ML estimates (not simulated directly):

We ran ML-r²SCAN+rVV10 on the (001) surface of VSiTe7Se6F (space group P2/m) and found that its ionisation energy is 5.28 eV.
When the (120) face of Bi1 Cu1 La2 S5 (space group Pnma, No. 62) is calculated with ML-DFT-r2SCAN, the surface energy per unit area is 0.60 J/m2.
We ran ML-DFT-r2SCAN on YAgNiSiTe4 (space group I-4) and found that its shear modulus μ is 15.4 GPa.
When the (001) face of Ca5 F1 O12 P3 (space group P-1, No. 2) (from the bulk band edges) is calculated with ML-DFT-r2SCAN, the ionisation energy is 6.58 eV.